Machine-learning estimates, not calculations

| crystal | symmetry | system | method | remark | result |
|---|---|---|---|---|---|
| beta-Si3N4 | - | arsenic-on-nitrogen substitution complexed with a carbon-on-silicon substitution | ML-predicted HSE06 | - | binding energy E_b for As_N^• + C_Si^× ⇌ (As_N–C_Si)^• (energy released on pairing) 2.24 eV |
| β-Ga2O3 | C2/m | germanium-on-gallium substitution complexed with a copper interstitial defect | ML-HSE06 | - | binding energy E_b for Ge_Ga^• + Cu_i^•• ⇌ (Ge_Ga–Cu_i)^••• (energy released on pairing) -0.79 eV |
| cuprite Cu2O | - | diffusion of interstitial beryllium, neutral charge state | ML-r²SCAN | - | migration barrier 0.8 eV |
| 4H-SiC | P63mc | scandium-on-carbon substitution complexed with a vanadium-on-silicon substitution | estimated HSE06 | shallow levels aren't counted | ε(+1/+2) − E_v 0.59 eV |
| ZnTe | F-43m | Ti migration by the vacancy mechanism, zinc-blende, on Zn's site, paired with a vacancy of Zn, charge 0 | ML-estimated HSE06 | - | migration barrier 1.56 eV |
| Y3Al5O12 | Ia-3d | Co migration by the interstitial mechanism, garnet, charge +1 | ML-estimated r²SCAN | - | migration barrier 0.62 eV |
| 2H-AlN | - | boron-on-aluminum substitution complexed with a cobalt interstitial defect | surrogate HSE06 | - | binding energy E_b for B_Al^× + Co_i′ ⇌ (B_Al–Co_i)′ (energy released on pairing) 1.21 eV |
| cubic BAs | F-43m | Lu on B's site next to a vacancy of As | ML-HSE06 | - | binding energy E_b for neutral defects (energy released on pairing) 2.22 eV |
| alpha-quartz GeO2 | P3121 | Fe on Ge's site next to interstitial H | surrogate HSE06 | shallow levels aren't counted | ε(0/+1) − E_v 2.02 eV |
| monoclinic ZrO2 | P21/c | Be on Zr's site next to Te on O's site | ML-estimated HSE06 | shallow levels aren't counted | ε(+4/+6) − E_v 0.53 eV |
| zincite (ZnO) | - | strontium-on-zinc substitution complexed with a hydrogen interstitial defect | surrogate HSE06 | - | binding energy E_b for neutral defects (energy released on pairing) 0.23 eV |
| A-La2O3 | - | copper interstitial defect complexed with a lithium interstitial defect | ML-estimated HSE06 | - | binding energy E_b for Cu_i^••• + Li_i^• ⇌ (Cu_i–Li_i)^•••• (energy released on pairing) -0.17 eV |
| α-Al2O3 | R-3c | Ta on Al's site next to interstitial F | ML-estimated HSE06 | - | binding energy E_b for Ta_Al^× + F_i′ ⇌ (Ta_Al–F_i)′ (energy released on pairing) 0.65 eV |
| C | Fd-3m | Lu on C's site next to Si on C's site | ML-predicted HSE06 | shallow levels aren't counted | acceptor ionization energy (-1/0) 3.91 eV |
| alpha-quartz SiO2 | P3221 | sulfur-on-oxygen substitution complexed with a tellurium-on-oxygen substitution | ML-predicted HSE06 | - | binding energy E_b for S_O^× + Te_O^• ⇌ (S_O–Te_O)^• (energy released on pairing) 0.94 eV |
| fluorite CaF2 | - | strontium-on-calcium substitution complexed with a tantalum-on-calcium substitution | ML-estimated HSE06 | - | binding energy E_b for Sr_Ca^× + Ta_Ca^•• ⇌ (Sr_Ca–Ta_Ca)^•• (energy released on pairing) 0.17 eV |
| rutile SnO2 | - | diffusion of interstitial palladium, 3+ charge state | ML-estimated HSE06 | - | migration barrier 0.96 eV |
| baddeleyite-type HfO2 | - | carbon-on-hafnium substitution complexed with a tin-on-hafnium substitution | ML-HSE06 | - | binding energy E_b for C_Hf^•• + Sn_Hf^× ⇌ (C_Hf–Sn_Hf)^•• (energy released on pairing) 0.5 eV |
| zinc-blende GaAs | F-43m | aluminum-on-gallium substitution complexed with an iron interstitial defect | surrogate HSE06 | - | binding energy E_b for Fermi level at the valence band maximum (energy released on pairing) 0.06 eV |
| bixbyite Sc2O3 | - | diffusion of interstitial palladium, 2+ charge state | ML-r²SCAN | - | migration barrier 1.85 eV |
| zinc-blende InP | - | diffusion of the Cl_P-Vac_P complex, 1- charge state | estimated r²SCAN | - | migration barrier 2.26 eV |
| diamond-cubic Ge | - | substitutional barium dopant complexed with a substitutional magnesium dopant | ML-predicted HSE06 | - | binding energy E_b for neutral defects (energy released on pairing) 2.04 eV |
| 2H-MoS2 | P63/mmc | carbon-on-molybdenum substitution complexed with a niobium-on-molybdenum substitution | surrogate HSE06 | shallow levels aren't counted | E_c − ε(-2/-1) 0.61 eV |
| AlAs | F-43m | Ge migration by the interstitial mechanism, zinc-blende, charge +4 | ML-predicted r²SCAN | - | migration barrier 2.01 eV |